Formula, Space group, Case, Functional, Remark, Valence band maximum below the vacuum level [eV]
Tb3CuSiSe7 (21-30), "P63, no. 173", -, ML-DFT (r2SCAN), 4f levels left out, 5.00
Ta2W2O11 (0001), "R-3m, no. 166", -, ML-r2SCAN+D4, -, 9.32
Bi7InTi16O44 (111), "P1, no. 1", -, ML-DFT (r2SCAN), -, 6.53
LiSbF4 (lithium tetrafluoroantimonate), "P2/m, no. 10", (101) face, ML-r2SCAN+rVV10, -, 7.19
Li2In2SiS6, P63cm, (10-10) surface, ML-r2SCAN+rVV10, -, 6.02
FePO4, Cmcm, (112) surface, ML-DFT (r2SCAN), -, 7.78
Mg6Zn2CaO9 (0001), "P-3m1, no. 164", -, ML-DFT (r2SCAN), -, 5.15
Ba2SbAt (10-11), "R-3m, no. 166", -, ML-r2SCAN+rVV10, -, 3.44
MgGaON (11-20), "P3m1, no. 156", -, ML-DFT (r2SCAN), -, 5.30
CaSO2F2 (100), "I41md, no. 109", -, ML-DFT (r2SCAN), -, 7.13
NaYO2 (sodium yttrium oxide), "C2/c, no. 15", (110) face, ML-DFT (r2SCAN), -, 4.38
Sb2S3 (antimony sulfide), "R-3m, no. 166", (0001) face, ML-r2SCAN+D4, -, 5.90
ZnTe (zinc telluride), "Pm-3n, no. 223", (111) face, ML-r2SCAN+rVV10, -, 5.57
HfGe2F8 (100), "C2/m, no. 12", -, ML-r2SCAN+rVV10, -, 7.40
Cd3Ga2Ti3O12, P1, (001) surface, ML-DFT (r2SCAN), -, 6.67
Ca11Mn2N10 (001), "Cm, no. 8", -, ML-DFT (r2SCAN), -, 2.14
CaCu2O4 (211), "I41/a, no. 88", -, ML-DFT (r2SCAN), -, 5.31
Zn2NCl (10-14), "R-3m, no. 166", -, ML-r2SCAN+rVV10, -, 5.44
ordered Cs0.5K0.5C (11-20), "P31m, no. 157", -, ML-DFT (r2SCAN), -, 3.72
PbCu2Te2 (210), "Pnma, no. 62", -, ML-r2SCAN+rVV10, -, 4.43
LiNbO3-type SnMgO3 (11-20), -, -, ML-DFT (r2SCAN), -, 7.02
Sr2Ca3Si2N6 (11-2), "C2/m, no. 12", -, ML-DFT (r2SCAN), -, 2.47
CsAsCl6 (10-11), "R-3, no. 148", -, ML-r2SCAN+rVV10, -, 7.19
wolframite-type manganese tungstate (11-1), -, -, ML-r2SCAN+U+rVV10, -, 6.51
ordered La2Se1.5S1.5 (101), "P21, no. 4", -, ML-DFT (r2SCAN), -, 5.58
GaLuSc2O6 (121), "P21/m, no. 11", -, ML-DFT (r2SCAN), -, 6.53
NiS2O7, Cmcm, (001) surface, ML-r2SCAN+rVV10, -, 8.21
TmRbMo2S8 (100), "P4/nnc, no. 126", -, ML-DFT (r2SCAN), 4f levels left out, 6.02
La2MgTiO6 (lanthanum magnesium titanate), "R-3, no. 148", (11-20) face, ML-DFT (r2SCAN), -, 6.26
Li3ScO3 (001), "C2221, no. 20", -, ML-DFT (r2SCAN), -, 4.67
Pb2Gd2O7 pyrochlore (110), -, -, ML-DFT (r2SCAN), -, 5.37